Estimated by a model fitted to DFT

1. hexagonal Pd₂Si(10-10) grown on α-ThSiO₄(100): ML-predicted r2SCAN+rVV10 (remark: this method failed a lab check: work of separation) work of separation 1.3 J/m²
2. cubic SnF₃(111) grown on trigonal SrZn₂As₂(0001): ML-predicted r2SCAN+rVV10 work of separation 0.5 J/m²
3. tetragonal CdAs₂(100) grown on rhombohedral MoS₂(0001): ML-predicted r2SCAN+rVV10 work of separation 0.4 J/m²
4. P6/mmm MgB2(10-10) on P-3m1 CaMg2N2(10-11): ML-predicted r2SCAN+rVV10 (remark: this method failed a lab check: work of separation) work of separation 3.2 J/m²
5. cubic Ca(110) grown on cubic Pd₃Sn(111): ML-predicted r2SCAN+rVV10 work of separation 2.2 J/m²
6. Pm-3m Pd3Sn(110) on Cmc21 HfGeTe4(010): ML-predicted r2SCAN+rVV10 (remark: this method failed a lab check: work of separation) work of separation 1.5 J/m²
7. cubic TaC(100) grown on tetragonal BaHI(001): ML-predicted r2SCAN+rVV10 (remark: this method failed a lab check: work of separation) work of separation 0.4 J/m²
8. rhombohedral CsICl₂(01-12) grown on tetragonal ZnSiAs₂(101): ML-predicted r2SCAN+rVV10 work of separation 0.5 J/m²
9. B2 VTc(100) grown on SnSe(111) [Cmcm]: ML-predicted r2SCAN+rVV10 (remark: this method failed a lab check: work of separation) work of separation 3.2 J/m²
10. trigonal Pr₂O₂S(01-11) grown on tetragonal LaCuOS(102): ML-predicted r2SCAN+rVV10 work of separation 1 J/m²
11. Sn(100) in contact with AlF₃(10−10): ML-predicted r2SCAN+rVV10 (remark: this method failed a lab check: a work of adhesion's change between two substrates) work of separation 0.2 J/m²
12. Pm-3m SrHg(111) on Fm-3m Au(100): ML-predicted r2SCAN+rVV10 work of separation 2.1 J/m²